Surrogate-model predictions

Calculations on an O_Ge substitution beside Co substituting for Ge in diamond-cubic Ge with ML-HSE06 (remark: shallow levels aren't counted) yield a thermodynamic +1/0 level above the valence band of 0.44 eV.